Properties predicted by machine learning for possibly hypothetical materials (not calculations)

## amorphous Al₂O₃–GeO₂–TiO₂ (33.3 mol% Al₂O₃, 48 mol% GeO₂, 18.7 mol% TiO₂)
ML-DFT-r2SCAN results
remark: a learned potential made the glass
ΔE_form: -2.7 eV per atom

## amorphous Ge₂₀S₃₀Se₅₀
ML-r2SCAN+D3 results
remark: a learned potential made the glass
ΔE_form: -0.1 eV per atom

## amorphous Ta43Ge36Sc21 oxide
ML-DFT-r2SCAN results
remark: a learned potential made the glass
ΔE_form: -2.8 eV per atom

## amorphous S61La26Ta13 oxide
ML-DFT-r2SCAN results
remark: a learned potential made the glass
ΔE_form: -2.7 eV per atom